Machine-learning estimates, not calculations

We ran surrogate r2SCAN+rVV10 on Ta(110) on BeAl2O4(100) (olivine structure) (remark: this method failed a lab check: a work of adhesion's change between two substrates) and found that its W_sep is 2 J/m^2.

When an AgMg(110) coating on tugarinovite-type MoO₂(010) is calculated with surrogate r2SCAN+rVV10 (remark: this method has passed no lab check, and failed one on pairs that react), the W_sep is 1.9 J/m^2.

We ran surrogate r2SCAN+rVV10 on I4/mcm Ta2Ni(110) on P63/mmc Cr2AlC(0001) and found that its W_sep is 5.7 J/m^2.

We ran surrogate r2SCAN+rVV10 on a monoclinic TaSe₃(001)/rhombohedral BaTiF₆(011̄2) junction (remark: this method failed a lab check: work of separation) and found that its W_sep is 0.2 J/m^2.